Estimates, from a fitted model

Columns: ML-estimated band gap [eV]; ML-estimated Debye temperature [kelvins]
Cu₁.₈₇₁₅Ag₀.₀₉₈₅Zn₀.₉₈Ge₀.₀₉Si₀.₉₃Se₄: 2.06, 270
Ba1 Cl1 N1 O2: 4.39, 220
NaSrCO3F (space group P-6m2): 6.41, 380
Sm2MgS4: 2.83, 280
S3 Sn1 Ti1: 0.80, 250
GeTa2O7: 4.09, 440
Ba₅Si₇.₉₉Te₀.₀₁O₂₁: 6.42, 410
Al₀.₈₆Mn₀.₁₄O: 3.23, 700
Bi1 Li1 Mn1: 0.35, 200
Ba9Zr3Sn2Se19: 1.47, 200
Gd₀.₉₅Y₀.₀₅AgW₂O₈ (space group P2/c): 3.48, 300
Zn₀.₅Mn₀.₅Al₂Se₄: 3.17, 260
Ca1 O3 Pb1: 2.32, 380
KCeCdSe3: 2.28, 180
Al₀.₆₂In₀.₃₈P: 2.34, 400
As1 Ba1 Rb1 S4: 2.93, 180
Ga2 Ge3 Ru3: 0.21, 400
Na₂.₈Y₀.₉₂Nb₀.₀₈Cl₆: 4.90, 240
Hg1 La2 Se4 (space group Pnma): 1.64, 190
As2 K2 Si1: 1.57, 200
Cs₂SnBr₂.₈Cl₃.₂: 3.60, 120
KLa2IBr6: 4.46, 150
C2 Ni1 Rb2: 2.10, 210
Cl6 In1 Na1 Rb2: 4.65, 200
Cs₂P₂Pd₀.₈₅Pt₀.₁₅Se₆: 1.52, 130
Cu₁.₆Zn₁.₁₈₇₅Cd₀.₀₆₂₅Sn₀.₉₈Se₄ (space group I-4): 1.04, 240
Ca5 Nd14 O26: 4.81, 400
KYS3: 2.63, 270
Bi2Mo0.97W0.03O6: 2.53, 300
Mg0.9409Cu0.0291Ga1.98O4: 4.38, 620
Au1 F7 Zr2: 2.95, 250
Sr(GaSe2)2: 2.93, 220